{"formula": "PaTl5Se5", "sg": "C2/m", "xc": "ML-r²SCAN+rVV10", "mean electron effective mass [electron masses]": 2.59}
{"formula": "Ga2CdSeS3", "sg": "P1", "xc": "ML-r²SCAN", "mean electron effective mass [electron masses]": 0.224}
{"formula": "In2Mn3Hf3O14", "sg": "Pmm2", "xc": "ML-r²SCAN+U", "mean electron effective mass [electron masses]": 1.57}
{"formula": "sodium hexafluoroarsenate", "sg": "P21/c", "xc": "ML-r²SCAN+rVV10", "mean electron effective mass [electron masses]": 0.96}